Formula  Symmetry  Theory  Formation energy per atom [eV per atom]
NiZn₄  I4/m  ML-DFT (r2SCAN)  -0.1